| Crystal | Method | Remark | Result |
|---|---|---|---|
| 4H-SiC/P0.8Mg0.2O2.2 interface | ML-r²SCAN with hybrid band edges | a learned potential made the glass; this method failed a lab check | conduction-band offset (P0.8Mg0.2O2.2 minus 4H-SiC) 4.42 eV |
| Ge/Ba0.7Ga0.3O0.99N0.11 interface | ML-r²SCAN with hybrid band edges | a learned potential made the glass; this method failed a lab check | conduction-band offset (Ba0.7Ga0.3O0.99N0.11 minus Ge) 1.55 eV |
| 1L-WS2/Si0.6Hf0.4Se1.45N0.36 interface | ML-r²SCAN with hybrid band edges | a learned potential made the glass; this method failed a lab check | conduction-band offset (Si0.6Hf0.4Se1.45N0.36 minus WS2) 1.14 eV |
| 4H-SiC/Sc0.7Hf0.3O1.41N0.16 interface | ML-r²SCAN with hybrid band edges | a learned potential made the glass; this method failed a lab check | conduction-band offset (Sc0.7Hf0.3O1.41N0.16 minus 4H-SiC) 0.47 eV |
| 1L-WSe2/B0.8Sr0.2O1.4 interface | ML-r²SCAN with hybrid band edges | a learned potential made the glass; this method failed a lab check | conduction-band offset (B0.8Sr0.2O1.4 minus WSe2) 2.58 eV |
| Si/GaO1.29N0.14 interface | ML-r²SCAN with hybrid band edges | a learned potential made the glass; this method failed a lab check | conduction-band offset (Ga1O1.29N0.14 minus Si) -0.63 eV |
| 4H-SiC/Hf0.7Ge0.3O1.45N0.36 interface | ML-r²SCAN with hybrid band edges | a learned potential made the glass; this method failed a lab check | conduction-band offset (Hf0.7Ge0.3O1.45N0.36 minus 4H-SiC) 0.47 eV |
| amorphous Al0.8Y0.2O1.5 on monolayer WSe2 | ML-r²SCAN with hybrid band edges | a learned potential made the glass; this method failed a lab check | conduction-band offset (Al0.8Y0.2O1.5 minus WSe2) 1.67 eV |
| 4H-SiC/Ga0.7Ti0.3O1.65 interface | ML-r²SCAN with hybrid band edges | a learned potential made the glass; this method failed a lab check | conduction-band offset (Ga0.7Ti0.3O1.65 minus 4H-SiC) -0.07 eV |
| 1L-MoS2/Be0.9Hf0.1O1.1 interface | ML-r²SCAN with hybrid band edges | a learned potential made the glass; this method failed a lab check | conduction-band offset (Be0.9Hf0.1O1.1 minus MoS2) 3.59 eV |
| 4H-SiC/Zr0.8Ta0.2O2.1 interface | ML-r²SCAN with hybrid band edges | a learned potential made the glass; this method failed a lab check | conduction-band offset (Zr0.8Ta0.2O2.1 minus 4H-SiC) 0.30 eV |
| amorphous Sc0.7Si0.3O1.65 on GaAs | ML-r²SCAN with hybrid band edges | a learned potential made the glass; this method failed a lab check | conduction-band offset (Sc0.7Si0.3O1.65 minus GaAs) 2.53 eV |